Machine-learning estimates, not calculations

Crystal & Functional & Remark & Result \\
\hline
SnSe(010) [Cmcm] grown on PbClF(001) [P4/nmm] & ML-estimated r2SCAN+rVV10 & - & separation work 0.33 J/m^2 \\
IrGe₄(101̄0) [P3₁21] grown on CaI₂(0001) [P3̄m1] & ML-estimated r2SCAN+rVV10 & this method failed a lab check: work of separation & separation work 0.29 J/m^2 \\
Pd₃Sn(100) [Pm3̄m] grown on Sc₂C(011̄1) [P3̄m1] & ML-estimated r2SCAN+rVV10 & - & separation work 3.33 J/m^2 \\
Cu₂ZnGeS₄(110) [I4̄2m] grown on Y₂Ti₂O₇(100) [Fd3̄m] & ML-estimated r2SCAN+rVV10 & - & separation work 0.71 J/m^2 \\
Cmcm TaB(111) on P63/mmc Ti3Al(20-21) & ML-estimated r2SCAN+rVV10 & - & separation work 4.6 J/m^2 \\
P63/mmc Ru2B3(10-11) on P63/mmc Tl(10-10) & ML-estimated r2SCAN+rVV10 & - & separation work 1.75 J/m^2 \\
MgSe(100) [Fm3̄m] grown on LaScO₃(100) [Pnma] & ML-estimated r2SCAN+rVV10 & - & separation work 1.2 J/m^2 \\
As₂O₅(100) [P2₁2₁2₁] grown on Ba₂PbO₄(001) [I4/mmm] & ML-estimated r2SCAN+rVV10 & - & separation work 1.38 J/m^2 \\
Pna21 CdP2(100) on Pbca ZnAs(100) & ML-estimated r2SCAN+rVV10 & - & separation work 0.77 J/m^2 \\
LiTl(111) [Pm3̄m] grown on ThRh₃(100) [Pm3̄m] & ML-estimated r2SCAN+rVV10 & - & separation work 3.1 J/m^2 \\
Zr(0001) coating on YF₃(010) & ML-estimated r2SCAN+rVV10 & this method failed a lab check: a work of adhesion's change between two substrates & ideal work of separation (W_sep) 0.79 J/m^2 \\
Pm-3m ThRh3(111) on Im-3m Li(111) & ML-estimated r2SCAN+rVV10 & - & separation work 2.2 J/m^2 \\
LaMg₂(110) [Fd3̄m] grown on GaN(110) [F4̄3m] & ML-estimated r2SCAN+rVV10 & this method failed a lab check: work of separation & separation work 2.43 J/m^2 \\
Fm-3m ZrC(100) on Fm-3m LaP(100) & ML-estimated r2SCAN+rVV10 & this method failed a lab check: work of separation & separation work 0.97 J/m^2 \\
Pm-3m NdCd(110) on I-42d CaGeN2(110) & ML-estimated r2SCAN+rVV10 & this method failed a lab check: work of separation & separation work 1.95 J/m^2 \\
Sn(100) [I4₁/amd] grown on YB₆(110) [Pm3̄m] & ML-estimated r2SCAN+rVV10 & - & separation work 1.39 J/m^2 \\
Pnma TiSi(001) on P42/mnm CoGa3(100) & ML-estimated r2SCAN+rVV10 & - & separation work 2.49 J/m^2 \\
Fd-3m ScNi2(110) on Fm-3m Ir(100) & ML-estimated r2SCAN+rVV10 & - & separation work 5.32 J/m^2 \\
GeTe(111) [Fm3̄m] grown on BaSnF₆(112̄0) [R3̄] & ML-estimated r2SCAN+rVV10 & - & separation work 0.29 J/m^2 \\
Fe₃C(110) [Pnma] grown on NbB₂(101̄1) [P6/mmm] & ML-estimated r2SCAN+rVV10 & - & separation work 3.46 J/m^2 \\
Ag₂F(101̄0) [P3̄m1] grown on BeTe(100) [F4̄3m] & ML-estimated r2SCAN+rVV10 & this method failed a lab check: work of separation & separation work 2.38 J/m^2 \\
Si₂N₂O(010) [Cmc2₁] grown on RuAl₂(111) [Fddd] & ML-estimated r2SCAN+rVV10 & - & separation work 2.46 J/m^2 \\
Pm-3m CoGa(110) on Pnma CuSbS2(001) & ML-estimated r2SCAN+rVV10 & this method failed a lab check: work of separation & separation work 1.05 J/m^2 \\
Nb₃Au(100) [Pm3̄n] grown on Ga(001) [Cmce] & ML-estimated r2SCAN+rVV10 & - & separation work 3.52 J/m^2 \\
Nb₃Au(110) [Pm3̄n] grown on YAg(110) [Pm3̄m] & ML-estimated r2SCAN+rVV10 & - & separation work 3.2 J/m^2 \\
HfSi₂(001) [Cmcm] grown on Mo₃B₂(100) [P4/mbm] & ML-estimated r2SCAN+rVV10 & - & separation work 4.48 J/m^2 \\
Sb₂Te₃(0001) [R3̄m] grown on RbLaO₂(0001) [R3̄m] & ML-estimated r2SCAN+rVV10 & - & separation work 0.31 J/m^2 \\
Cu₃Au(100) [Pm3̄m] grown on Cd₂GeAs₄(001) [Pnma] & ML-estimated r2SCAN+rVV10 & this method failed a lab check: work of separation & separation work 1.8 J/m^2 \\
Sn(100) coating on ScB₂(101̄1) & ML-estimated r2SCAN+rVV10 & this method has passed no lab check, and failed one on pairs that react & ideal work of separation (W_sep) 1.9 J/m^2 \\
F-43m NbRuSb(100) on Fm-3m SnF3(100) & ML-estimated r2SCAN+rVV10 & - & separation work 1.15 J/m^2 \\
I4/mmm Pt2Si(112) on Fm-3m GeTe(100) & ML-estimated r2SCAN+rVV10 & this method failed a lab check: work of separation & separation work 1.38 J/m^2 \\
Pm-3m PrB6(111) on Pm-3m LaPd3(111) & ML-estimated r2SCAN+rVV10 & - & separation work 2.7 J/m^2 \\